Surrogate-model predictions

1. Fd-3m LiGa(111) on P42/mnm RuO2(100): ML-r2SCAN+rVV10 work of separation 2.6 J/m²
2. P6_3/mmc thallium(10-11) on top of P6/mmm LaCu2(10-11): ML-r2SCAN+rVV10 work of separation 1.5 J/m²
3. P4mm barium titanate (110) on top of Pnma antimony trisulfide (100): ML-r2SCAN+rVV10 work of separation 0.56 J/m²
4. Pm-3m ErMg(100) on top of I-42d CaGeN2(100): ML-r2SCAN+rVV10 (remark: this method failed a lab check: work of separation) work of separation 3.06 J/m²
5. aluminum(111)/FeB-type hafnium monosilicide (111): ML-r2SCAN+rVV10 (remark: this method has passed no lab check, and failed one on pairs that react) work of separation 2.25 J/m²
6. Pm-3m HfRu(110) on top of Fm-3m lithium oxide (111): ML-r2SCAN+rVV10 (remark: this method failed a lab check: work of separation) work of separation 1.11 J/m²
7. R-3 calcium stannate (10-14) on top of P-43m copper niobium selenide (110): ML-r2SCAN+rVV10 work of separation 1.03 J/m²
8. Fm-3m yttrium antimonide (100) on top of Pm-3m ThRh3(110): ML-r2SCAN+rVV10 work of separation 2.93 J/m²
9. Cmc2_1 Bi2GeO5(100) on top of Pna2_1 magnesium germanium nitride (010): ML-r2SCAN+rVV10 work of separation 2.65 J/m²
10. silver(111)/ilmenite-type zinc metatitanate (10−14): ML-r2SCAN+rVV10 (remark: this method failed a lab check: a work of adhesion's change between two substrates) work of separation 0.79 J/m²
11. P21/c LaTaO4(100) on R3c ZnSnO3(11-20): ML-r2SCAN+rVV10 work of separation 1.4 J/m²
12. Fm-3m zirconia(111) on top of 4H silicon carbide (0001)A: ML-r2SCAN+rVV10 work of separation 3.08 J/m²
13. Cmcm YSi(010) on P6/mmm Li3N(10-10): ML-r2SCAN+rVV10 (remark: this method failed a lab check: work of separation) work of separation 1.2 J/m²
14. Fm-3m ThGe(100) on top of Pm-3m YZn(110): ML-r2SCAN+rVV10 work of separation 1.89 J/m²
15. P4/nmm Ba2OTe(001) on Cmc21 K2S3(010): ML-r2SCAN+rVV10 work of separation 0.44 J/m²
16. P-3m1 Sb2Te(0001) on top of F-43m beryllium selenide (111)A: ML-r2SCAN+rVV10 (remark: this method failed a lab check: work of separation) work of separation 0.29 J/m²
17. P4/mmm FeNi(100) on top of Pnma germanium monosulfide (100): ML-r2SCAN+rVV10 (remark: this method failed a lab check: work of separation) work of separation 2.06 J/m²
18. I4/mcm Ta2Ni(110) on top of Cmcm Hf3AlN(010): ML-r2SCAN+rVV10 work of separation 4.7 J/m²
19. Cmcm Pd3Te2(010) on top of F-43m cadmium sulfide (110): ML-r2SCAN+rVV10 (remark: this method failed a lab check: work of separation) work of separation 0.83 J/m²
20. Pm-3m HoMg(110) on top of Pm-3n V3Ge(110): ML-r2SCAN+rVV10 work of separation 3.1 J/m²
21. Fm-3m cobalt(100) on top of Pnna GeAsSe(001): ML-r2SCAN+rVV10 (remark: this method failed a lab check: work of separation) work of separation 2.03 J/m²
22. P6_3/mmc molybdenum disulfide (0001) on top of P-3m1 zirconium disulfide (0001): ML-r2SCAN+rVV10 work of separation 0.29 J/m²
23. P6_322 nickel nitride (11-21) on top of Fddd titanium digermanide (111): ML-r2SCAN+rVV10 work of separation 3.09 J/m²
24. Fm-3m sodium hydride (100) on top of I4_1/amd scandium vanadate (101): ML-r2SCAN+rVV10 work of separation 0.92 J/m²